ML estimates for possibly hypothetical materials (not first-principles results)

I4/mmm TiAl3(001)/P4/mmm MnGa(001) stack, lattice match 2
functional: ML-r2SCAN+rVV10
remark: this method failed a lab check
ideal work of separation: 4.05 J m-2

P2Te2S (R-3m), C on P's site
functional: ML-r2SCAN+rVV10 with HSE06 band edges
remark: further charges may be stable
(0/-1) thermodynamic transition level above the valence band edge: 0.04 eV

SrIrPdGe2 (I-4m2)
functional: ML-r2SCAN
bulk elastic modulus: 91 GPa

Zn2TeSe (P3m1), Al atom occupying a Zn lattice site (Al_Zn)
functional: ML-HSE06
remark: further charges may be stable
(+1/0) thermodynamic transition level above the valence band edge: 1.47 eV

amorphous Si95Mo5 oxide
functional: ML-r2SCAN
remark: a learned potential made the glass
static dielectric constant: 3.94

Ga15B5As12P8 (R3m)
functional: ML-r2SCAN+rVV10, without spin-orbit coupling, over all directions
effective mass of electrons: 0.37 m0

TaW4Sn (I4/mmm), (101) surface
functional: ML-PBEsol
vacuum work function: 4.37 eV

a-SiO2/a-HfO2 heterostructure with a ternary oxide interlayer of 75 cation% P and 25 cation% Ag
functional: ML-r2SCAN
remark: a learned potential made the glass; this method failed a lab check; the HfO2 is largely crystalline
ΔVt: -0.787 V

amorphous Si64La21Al15 oxide
functional: ML-r2SCAN+rVV10
remark: a learned potential made the glass
energy of formation: -3.19 eV atom⁻¹

Li2V4O11 (C2/m)
functional: ML-HSE06 with spin-orbit coupling where it matters
effective mass of electrons: 1.66 m0

F-43m AlP(110)/P6_3/m Si3N4(10-10) heterostructure
functional: ML-r2SCAN+rVV10 with HSE06 band edges
valence band offset of AlP with respect to Si3N4: 0.81 eV

K2CaSiO4 (Pmn2_1)
functional: ML-r2SCAN+U
effective mass of electrons: 0.50 m0

ZnAl2TiO6 (P2_1)
functional: ML-r2SCAN
shear modulus μ: 98 GPa

TeSe2O6 (R3)
functional: ML-r2SCAN+rVV10
shear modulus μ: 19.7 GPa

CaFe2F7 (P2_1/c)
functional: ML-HSE06
predicted band-gap energy: 1.47 eV

amorphous Al53Ge16Te31
functional: ML-r2SCAN+rVV10
remark: a learned potential made the glass
Young's modulus (Y): 56 GPa

Mn2GaCo2Ni2Ge2W4 (P-1)
functional: ML-r2SCAN
plasma frequency: 1.81 eV

RbIO4 (I41/a)
functional: ML-HSE06
static relative permittivity: 5.63

Hf2Cu3 (I-4m2)
functional: ML-r2SCAN+rVV10
bulk elastic modulus: 146 GPa

MgCa2O3 (Imm2), Cl atom occupying an O lattice site (Cl_O)
functional: ML-r2SCAN with HSE06 band edges
remark: further charges may be stable
(+1/0) thermodynamic transition level above the valence band edge: 5.18 eV

Y5Fe2Si20Ni3 (Cmcm)
functional: ML-r2SCAN
remark: without LO-TO splitting
highest phonon wavenumber at q = 0 (without LO–TO splitting): 472 cm⁻¹

amorphous Pb51Te49 oxide
functional: ML-r2SCAN+rVV10
remark: a learned potential made the glass
dens.: 6.94 g/cm³

PbSnZr2O8 (C2)
functional: ML-r2SCAN+rVV10
heat of formation: -2.60 eV atom⁻¹

Sn2As2S5 (P-3m1)
functional: ML-r2SCAN
electronic contribution to the dielectric constant from r2SCAN: 20.4